Rough figures, taken from calculations and perturbed at random

* monoclinic Ga2O3, aluminum on the gallium site paired with beryllium at a gallium site: approximate HSE06 E_B (neutral) 0.17 eV
* monoclinic HfO2 [P21/c], one N atom in an interstitial position as a nearest neighbour of one F atom in place of a host O atom: approximate HSE06 (remark: F_O–N_i can rearrange into a lower defect; N_i can rearrange into a lower defect) binding energy (positive if they attract) (F_O(+1) + N_i(+2) → F_O–N_i(+3)) -0.29 eV
* 4H-SiC, one Ti atom in place of a host Si atom next to Al at a site normally held by Si: approximate HSE06 binding energy for Al_Si(-1) + Ti_Si(0) → Al_Si–Ti_Si(-1) -0.18 eV
* wurtzite GaN, C substituting for Ga and the Sc_Ga substitutional defect on neighbouring sites: approximate HSE06 binding energy for C_Ga(+2) + Sc_Ga(0) → C_Ga–Sc_Ga(+2) 0.43 eV
* monoclinic ZrO2, Si on Zr's site next to a vacancy of O: approximate HSE06 binding energy (positive if they attract) (Si_Zr(0) + v_O(0) → Si_Zr–v_O(0)) 0.95 eV
* alpha-Al2O3 [R-3c], first-neighbour pair formed by an extra H atom between lattice sites and C at a site normally held by Al: approximate HSE06 (remark: C_Al–H_i(+2) may not be converged) fixed-charge binding energy (q = +2) 0.94 eV
* Si-I, C on Si's site next to Zn on Si's site: approximate HSE06 pair binding energy at total charge -1 0.55 eV
* wurtzite ZnO, Sn at a site normally held by Zn with a single F atom replacing O as its nearest neighbour: approximate HSE06 binding energy (positive if they attract) (between neutral defects) 0.68 eV
* alpha-quartz GeO2 [P3121], substitutional Y on the Ge sublattice next to Y replacing a Ge atom: approximate HSE06 (remark: Y_Ge–Y_Ge(-2) has rearranged away from the named sites; Y_Ge can rearrange into a lower defect) binding energy (positive if they attract) (Fermi level at the conduction band's bottom) 0.57 eV
* α-quartz SiO2 [P3221], Hf_Si-H_i complex: approximate HSE06 binding energy (positive if they attract) (Fermi level at the valence band's top) -0.1 eV